ML estimates for materials that may not exist.

Crystal, Symmetry, Case, Functional, Energy required to interchange two atoms on nearby lattice sites [eV]
C3H6LiO7P, P-1, "P and Li on each other's sites, charge: 0", ML-r2SCAN meta-GGA, 4.55
monoclinic Mg3Ga8, "C2/m, no. 12", "Mg/Ga site exchange, charge: 0", ML-r2SCAN meta-GGA, 0.15
ScPtSb, F-43m, "Sb and Sc on each other's sites, charge: 0", ML-r2SCAN meta-GGA, 5.27
Nb2Zn3S8, Pbam, "Zn and Nb on each other's sites, charge: 0", ML-r2SCAN meta-GGA, 2.27
cubic VCr, "Pm-3m, no. 221", "Cr/V site exchange, charge: 0", ML-r2SCAN meta-GGA, 0.46
tetragonal Rb2InBSe4, "I-4, no. 82", "B/In site exchange, charge: 0", ML-r2SCAN meta-GGA, 0.93
tetragonal ordered Sr2Hf0.5Ti0.5O4, "P4/mbm, no. 127", "Sr/Ti site exchange, charge: 0", ML-r2SCAN meta-GGA, 4.04
Li2MgSi4Se2S2, P-3m1, "Se and Si on each other's sites, charge: 0", ML-r2SCAN+rVV10, 3.43
monoclinic Ba8Nb2CrInO16, "P21, no. 4", "In/Nb site exchange, charge: 0", ML-r2SCAN meta-GGA, 0.38
tetragonal Rb4OBr2, "I4/mmm, no. 139", "O/Br site exchange, charge: 0", ML-r2SCAN+rVV10, 1.97
rhombohedral Hf6Co7, "R-3m, no. 166", "Co/Hf site exchange, charge: 0", ML-r2SCAN meta-GGA, 1.44
monoclinic Cu3Ta2O8, "P21/c, no. 14", "Cu/Ta site exchange, charge: 0", ML-r2SCAN meta-GGA, 2.15
rhombohedral Al6C3P2, "R-3m, no. 166", "C/P site exchange, charge: 0", ML-r2SCAN meta-GGA, 0.99
Fe3Sn, Pm-3m, "Fe and Sn on each other's sites, charge: 0", ML-r2SCAN meta-GGA, 1.86
monoclinic Sb2GeSe2, "C2/m, no. 12", "Ge/Sb site exchange, charge: 0", ML-r2SCAN+rVV10, 0.43
orthorhombic SrPdCd2, "Cmcm, no. 63", "Cd/Pd site exchange, charge: 0", ML-r2SCAN meta-GGA, 0.82
Ca4Fe4O11, Cmmm, "Fe and Ca on each other's sites, charge: 0", ML-r2SCAN+U, 2.65
tetragonal Hf5Mn4Al, "P4/mmm, no. 123", "Hf/Al site exchange, charge: 0", ML-r2SCAN meta-GGA, 0.76
tetragonal V3Si, "P42/n, no. 86", "Si/V site exchange, charge: 0", ML-r2SCAN meta-GGA, 2.35
HgZnSe2, Pna21, "Zn and Hg on each other's sites, charge: 0", ML-r2SCAN+rVV10, 0.10
trigonal MgSnS2, "P3m1, no. 156", "Sn/Mg site exchange, charge: 0", ML-r2SCAN meta-GGA, 0.70
monoclinic Y2NiTiO6, "P21/c, no. 14", "Ni/Ti site exchange, charge: 0", ML-r2SCAN+U, 0.61
trigonal Hf2(CN2)N2, "P-3m1, no. 164", "Hf/C site exchange, charge: 0", ML-r2SCAN meta-GGA, 4.81
monoclinic BaCu2ThS4, "C2/m, no. 12", "Th/Ba site exchange, charge: 0", ML-r2SCAN meta-GGA, 1.78
orthorhombic NCa, "Fdd2, no. 43", "Ca/N site exchange, charge: 0", ML-r2SCAN meta-GGA, 7.01
orthorhombic HfNi3B, "Pmmm, no. 47", "Ni/Hf site exchange, charge: 0", ML-r2SCAN meta-GGA, 2.73
tetragonal CaMnSi2Ag4Au5, "I-4m2, no. 119", "Ag/Si site exchange, charge: 0", ML-r2SCAN meta-GGA, 0.12
tetragonal ZnSc2SnAs4, "I-42m, no. 121", "Sc/Sn site exchange, charge: 0", ML-r2SCAN+rVV10, 1.29
orthorhombic Ca2NTi3O9, "Cmmm, no. 65", "Ca/N site exchange, charge: 0", ML-r2SCAN+U, 2.92
cubic Co2MnAl, "Fm-3m, no. 225", "Al/Mn site exchange, charge: 0", ML-r2SCAN meta-GGA, 0.27
tetragonal Zn5OSe4, "I-4m2, no. 119", "O/Zn site exchange, charge: 0", ML-r2SCAN meta-GGA, 5.53
triclinic C13H7ClN2O2, "P-1, no. 2", "N/O site exchange, charge: 0", ML-r2SCAN meta-GGA, 1.63